Surrogate-model predictions

compound	method	remark	ideal work of separation [J/m2]
CaSe (100) (Fm-3m)/CoAl$_2$O$_4$ (100) (Fd-3m)	estimated r²SCAN+rVV10	-	1.51
Fm-3m Pt(111) on Fm-3m Th(100)	estimated r²SCAN+rVV10	-	5.13
C2/m Ni3Sn4(001) on P-3m1 MgI2(0001)	estimated r²SCAN+rVV10	this method failed a lab check: work of separation	0.26
P21/m TaSe3(001) on I4/mcm Mo5Si3(100)	estimated r²SCAN+rVV10	-	1.84
Ti$_5$Se$_4$ (100) (I4/m)/MoTe$_2$ (001) (P2$_1$/m)	estimated r²SCAN+rVV10	-	0.38
NdMg$_2$ (111) (Fd-3m)/Ta$_3$AlC$_2$ (0001) (P6$_3$/mmc)	estimated r²SCAN+rVV10	-	3.18
Ni$_2$Si (101) (Pnma)/RbO (011) (Immm)	estimated r²SCAN+rVV10	this method failed a lab check: work of separation	0.67
P63/mmc Ti2AlN(0001) on P4/mbm V3B2(100)	estimated r²SCAN+rVV10	-	5.39
Cr$_3$C$_2$ (001) (Pnma)/Pr$_2$O$_2$S (01-11) (P-3m1)	estimated r²SCAN+rVV10	this method failed a lab check: work of separation	1.67
Pm-3n V3Si(100) on R32 Ni3S2(10-11)	estimated r²SCAN+rVV10	-	3.39
HfN (100) (Fm-3m)/Pr$_2$O$_3$ (110) (Ia-3)	estimated r²SCAN+rVV10	this method failed a lab check: work of separation	1.66
VIr$_3$ (100) (Pm-3m)/Ca$_3$Ti$_2$O$_7$ (100) (Cmc2$_1$)	estimated r²SCAN+rVV10	this method failed a lab check: work of separation	2.36
I4/mmm WSi2(101) on R-3m Cs2O(0001)	estimated r²SCAN+rVV10	this method failed a lab check: work of separation	0.73
CuS (0001) (P6$_3$/mmc)/Y$_2$GeO$_5$ (20-1) (C2/c)	estimated r²SCAN+rVV10	this method failed a lab check: work of separation	0.73
ZrTe$_2$ (0001) (P-3m1)/TiB$_2$ (0001) (P6/mmm)	estimated r²SCAN+rVV10	-	2.22
Pt$_2$Si (101) (I4/mmm)/Ni$_2$B (110) (I4/mcm)	estimated r²SCAN+rVV10	-	4.2
Ru$_2$B$_3$ (10-10) (P6$_3$/mmc)/SrMg$_2$As$_2$ (10-11) (P-3m1)	estimated r²SCAN+rVV10	this method failed a lab check: work of separation	1.5
Co (10-11) (P6$_3$/mmc)/MgBr$_2$ (0001) (P-3m1)	estimated r²SCAN+rVV10	this method failed a lab check: work of separation	0.24
ScSb (100) (Fm-3m)/KH (100) (Fm-3m)	estimated r²SCAN+rVV10	this method failed a lab check: work of separation	0.52
ZrW$_2$ (111) (Fd-3m)/GaN (10-10) (P6$_3$mc)	estimated r²SCAN+rVV10	this method failed a lab check: work of separation	3.39
TaN-ended Ta$_2$N (11−21) (ε-Fe2N type) covered by Pt$_3$Sn (111)	estimated r²SCAN+rVV10	this method has passed no lab check, and failed one on pairs that react	3.94
ZnGa$_2$O$_4$ (001) (spinel type) covered by Ga (010)	estimated r²SCAN+rVV10	this method failed a lab check: a work of adhesion's change between two substrates	1.34
PbCl$_2$ (001) (Pnma)/LiF (100) (Fm-3m)	estimated r²SCAN+rVV10	-	0.26
ScB$_{12}$ (111) (Fm-3m)/InSb (111)A (F-43m)	estimated r²SCAN+rVV10	this method failed a lab check: work of separation	1.79